These calculated values have been blurred a little, so none is exact.

For the TiRu/β-Ga2O3(010) contact (remark: this method failed its lab check), approximate r2SCAN with HSE06 band edges gives the p-type Schottky barrier height as about 3.88 eV.
In approximate r2SCAN+rVV10 with HSE06 band edges, the p-type Schottky barrier height associated with monoclinic BaBiO3(10-1) with an α-Al(110) overlayer (remark: this method failed a lab check: a barrier's change between two metals on one substrate) is about 0.92 eV.
The value we adopt for the approximate r2SCAN with HSE06 band edges p-type Schottky barrier height of Pd3Ta on amorphous SiO2 (remark: a learned potential made the glass; doubtful) is about 5.03 eV.
When Fm-3m Pt(111) on R-3m Bi2Se3(0001) (remark: this method failed a lab check: a barrier's change between two metals on one substrate) is treated with approximate r2SCAN+rVV10 with HSE06 band edges, the p-type Schottky barrier height is 0.88 eV.
Our approximate r2SCAN+rVV10 with HSE06 band edges estimate of the p-type Schottky barrier height for defect chalcopyrite ZnAl2Te4(100) with a cubic LaCd(100) overlayer (remark: this method failed a lab check: a barrier's change between two metals on one substrate) is about 1.20 eV.
Note that the approximate r2SCAN with HSE06 band edges p-type Schottky barrier height for the NbB2/Si(110) contact (remark: this method failed its lab check) is 1.04 eV.
